Q: What does ML-r2SCAN shifted to the HSE06 gap give for Cs1 F50 In7 Rh7 Tc1 (space group #166)?
A: The efficiency of an ideal solar cell 0.5 μm thick by direct absorption is 13.4 %.

Q: What does ML-r2SCAN+rVV10 shifted to the HSE06 gap give for In2ScCuBr6 (space group Fm-3m)?
A: The efficiency of an ideal solar cell 0.5 μm thick by direct absorption is 2.3 %.

Task: estimate the ML-r2SCAN+rVV10 shifted to the HSE06 gap result for F6 Ga2 Zn1 (space group #14).
Answer: efficiency of an ideal solar cell 0.5 μm thick by direct absorption 0.0 %

Task: estimate the ML-r2SCAN+rVV10 shifted to the HSE06 gap result for Cl6 Cs2 Li1 Sc1 (space group #225).
Answer: efficiency of an ideal solar cell 0.5 μm thick by direct absorption 0.0 %

Task: estimate the ML-r2SCAN+U shifted to the HSE06 gap result for TaF$_3$ (tantalum(III) fluoride) (space group #221).
Answer: efficiency of an ideal solar cell 0.5 μm thick by direct absorption 8.2 %

Q: What does ML-r2SCAN+rVV10 shifted to the HSE06 gap give for Li1 Np1 Rb1 Te3 (space group #88)?
A: The efficiency of an ideal solar cell 0.5 μm thick by direct absorption is 28.3 %.

Q: What does ML-r2SCAN shifted to the HSE06 gap give for Ag1 Cs1 F4 Rb2 (space group #63)?
A: The efficiency of an ideal solar cell 0.5 μm thick by direct absorption is 0.0 %.

Task: estimate the ML-r2SCAN+rVV10 shifted to the HSE06 gap result for K2As2S6 (space group Pc).
Answer: efficiency of an ideal solar cell 0.5 μm thick by direct absorption 6.3 %

Task: estimate the ML-r2SCAN shifted to the HSE06 gap result for NaAl5Se8 (space group P1).
Answer: efficiency of an ideal solar cell 0.5 μm thick by direct absorption 1.0 %

Q: What does ML-r2SCAN shifted to the HSE06 gap give for Cu8GeSe6 (space group Pmn21)?
A: The efficiency of an ideal solar cell 0.5 μm thick by direct absorption is 29.9 %.

Task: estimate the ML-r2SCAN shifted to the HSE06 gap result for O14 Sc1 Ti4 Y3 (space group #15).
Answer: efficiency of an ideal solar cell 0.5 μm thick by direct absorption 0.0 %

Q: What does ML-r2SCAN shifted to the HSE06 gap give for C2 Na2 O6 Ra1 (space group #166)?
A: The efficiency of an ideal solar cell 0.5 μm thick by direct absorption is 0.0 %.

Task: estimate the ML-r2SCAN+rVV10 shifted to the HSE06 gap result for Ce1 Cu1 Rb1 S3 (space group #63).
Answer: efficiency of an ideal solar cell 0.5 μm thick by direct absorption 19.8 %

Q: What does ML-r2SCAN+U+rVV10 shifted to the HSE06 gap give for Ca1 Mn3 O10 (space group #1)?
A: The efficiency of an ideal solar cell 0.5 μm thick by direct absorption is 7.3 %.

Q: What does ML-r2SCAN shifted to the HSE06 gap give for As1 Cs2 F6 K1 (space group #225)?
A: The efficiency of an ideal solar cell 0.5 μm thick by direct absorption is 0.0 %.

Q: What does ML-r2SCAN+rVV10 shifted to the HSE06 gap give for (C$_{12}$H$_{10}$O$_4$P$_2$)Br$_2$ (space group #123)?
A: The efficiency of an ideal solar cell 0.5 μm thick by direct absorption is 0.4 %.